# Output of a DFT surrogate

- BeLi3Na3S4 (#186), Zn_Be defect: an ML model of the study of a defect (r²SCAN, against HSE06's band edges, with one trapped carrier's self-interaction removed) (remark: further charges may be stable) ΔHf of the defect at EF = E_VBM + Eg/2 in its most favorable growth limit -0.03 eV
- Ge2P2S6 (Pc), interstitial H, in the growth that favours it most: ML-r²SCAN+rVV10 with HSE06 band edges (remark: further charges may be stable) defect formation enthalpy with the Fermi energy at midgap 1.43 eV
- BaS (#194), Nd_Ba defect, in the growth limit that most favours this defect: ML-r²SCAN with HSE06 band edges (remark: further charges may be stable) defect formation enthalpy with the Fermi energy at midgap -0.79 eV
- AlNaS2 (#166), P_S defect: an ML model of the study of a defect (r²SCAN+rVV10, against HSE06's band edges) (remark: further charges may be stable) ΔHf of the defect at EF = E_VBM + Eg/2 in its most favorable growth limit 1.26 eV